{"compound": "C2/m Ni3Sn4(20-1) on Fd-3m Ge(110), fit 2", "method": "ML-r2SCAN+rVV10", "remark": "this method failed a lab check", "work of interfacial separation [J/m²]": 1.8}
{"compound": "SrMg (111) (Pm3̄m)/Sr₃BiN (110) (Pm3̄m)", "method": "ML-r2SCAN+rVV10", "remark": "this method failed a lab check", "work of interfacial separation [J/m²]": 1.0}
{"compound": "ScRh₃ (110) (Pm3̄m)/CaAgP (0001) (P6̄2m)", "method": "ML-r2SCAN+rVV10", "remark": "this method failed a lab check", "work of interfacial separation [J/m²]": 3.0}
{"compound": "dirhodium phosphide (100) (Fm3̄m)/beryllium oxide (101̄0) (P6₃mc)", "method": "ML-r2SCAN+rVV10", "remark": "this method failed a lab check", "work of interfacial separation [J/m²]": 1.3}
{"compound": "niobium nitride (101̄0) (P6̄m2)/6H silicon carbide (101̄0)", "method": "ML-r2SCAN+rVV10", "remark": "this method failed a lab check", "work of interfacial separation [J/m²]": 2.4}
{"compound": "yttrium monoselenide (100) (Fm3̄m)/Ba₂ZnO₃ (001) (C2/c), fit 3", "method": "ML-r2SCAN+rVV10", "remark": "this method failed a lab check", "work of interfacial separation [J/m²]": 0.9}
{"compound": "dimolybdenum carbide (010) (Pbcn)/SrAu₂O₄ (100) (I4₁/a)", "method": "ML-r2SCAN+rVV10", "remark": "this method failed a lab check", "work of interfacial separation [J/m²]": 4.9}
{"compound": "palladium ditelluride (0001) (P3̄m1)/Bi₂TeO₅ (100) (Aem2)", "method": "ML-r2SCAN+rVV10", "remark": "this method failed a lab check", "work of interfacial separation [J/m²]": 0.3}